# Neural-network predictions for known or invented materials

ML-r2SCAN predicts that La7Y3Al4Au12 [C2/m] has a resistivity at 300 K of 120 μΩ cm.
ML-r2SCAN gives ScCo4P2 [P42/mnm] a resistivity at 300 K of 59 μΩ cm.
ML-PBEsol gives Bi2Fr [Fd-3m, no. 227] a resistivity at 300 K of 36.1 μΩ cm.
ML-PBEsol predicts that AlCo2Nb [Fm-3m, no. 225] has a resistivity at 300 K of 32.9 μΩ cm.
ML-r2SCAN gives TaPt5Zn4 [P4/mmm] a resistivity at 300 K of 7.9 μΩ cm.
ML-PBEsol + spin-orbit coupling predicts that CoAu [P4/mmm] has a resistivity at 300 K of 6.1 μΩ cm.
ML-PBEsol predicts that actinium dihydride (AcH2) [Fm-3m, no. 225] has a resistivity at 300 K of 18.9 μΩ cm.
ML-r2SCAN gives NiSTa2 [P6_3/mmc, no. 194] a resistivity at 300 K of 68 μΩ cm.
ML-r2SCAN gives Co3Ga3Ge2Ti4 [Pm, no. 6] a resistivity at 300 K of 107 μΩ cm.
ML-r2SCAN predicts that As8LaPd8Y3 [Pnnm, no. 58] has a resistivity at 300 K of 72 μΩ cm.
ML-PBEsol + spin-orbit coupling gives YTaN2 [R-3m] a resistivity at 300 K of 25.8 μΩ cm.
ML-r2SCAN gives Al7Ru5Sc6 [P6_3/mcm, no. 193] a resistivity at 300 K of 115 μΩ cm.
ML-r2SCAN predicts that AuCuZr [P-6m2, no. 187] has a resistivity at 300 K of 25.7 μΩ cm.
ML-r2SCAN predicts that InNi2 [Pnma, no. 62] has a resistivity at 300 K of 15.8 μΩ cm.
ML-PBEsol + spin-orbit coupling gives CaHf3Sb4Te5 [P4/nmm] a resistivity at 300 K of 26.6 μΩ cm.
ML-r2SCAN predicts that NbTe3 [P2_1/c, no. 14] has a resistivity at 300 K of 130 μΩ cm.
ML-PBEsol gives BiNbPd2 [P4/mmm, no. 123] a resistivity at 300 K of 22.8 μΩ cm.
ML-r2SCAN gives Sc5Ti10Hg3B24 [P-6m2] a resistivity at 300 K of 17.5 μΩ cm.
ML-r2SCAN predicts that Nb2Se4V [C2/m, no. 12] has a resistivity at 300 K of 171 μΩ cm.
ML-r2SCAN gives AsIr2Th [P2_1/c, no. 14] a resistivity at 300 K of 100 μΩ cm.
ML-r2SCAN gives Rh3Sn2Te [P-62m, no. 189] a resistivity at 300 K of 20.1 μΩ cm.
ML-r2SCAN predicts that PSbSe2Y4 [Cmmm, no. 65] has a resistivity at 300 K of 29.0 μΩ cm.
ML-r2SCAN gives AlIn7 [Fm-3m, no. 225] a resistivity at 300 K of 12.0 μΩ cm.
ML-PBEsol + spin-orbit coupling predicts that Sc9Sr4Ti6Y6 [Pbcn, no. 60] has a resistivity at 300 K of 227 μΩ cm.
ML-r2SCAN gives Au3Ba2In5 [Ibam, no. 72] a resistivity at 300 K of 45.4 μΩ cm.
ML-r2SCAN predicts that Ag5Ge4 [Cmce] has a resistivity at 300 K of 25.9 μΩ cm.
ML-r2SCAN predicts that Ga18Rh3S10Se5 [P6mm, no. 183] has a resistivity at 300 K of 109 μΩ cm.
ML-r2SCAN predicts that Hf6Sn2Pd5PtSe16 [I4/mmm] has a resistivity at 300 K of 89 μΩ cm.
ML-r2SCAN gives B7Co12ErHfSi [P-4m2, no. 115] a resistivity at 300 K of 38.7 μΩ cm.
ML-PBEsol predicts that CuNiZr3 [Cmcm, no. 63] has a resistivity at 300 K of 74 μΩ cm.
ML-r2SCAN gives Ge33Ho6Nb2Ni36 [P6/mmm, no. 191] a resistivity at 300 K of 62 μΩ cm.
ML-r2SCAN predicts that In2N5Sc8Zr6 [Pnma, no. 62] has a resistivity at 300 K of 73 μΩ cm.